Machine-learning estimates, not calculations

compound & method & remark & ideal work of separation [J m-2] \\
\hline
K(110) [Im-3m]/Bi₄Si₃O₁₂(110) [I-43d] interface & estimated r²SCAN+rVV10 & this method failed a lab check: work of separation & 1.32 \\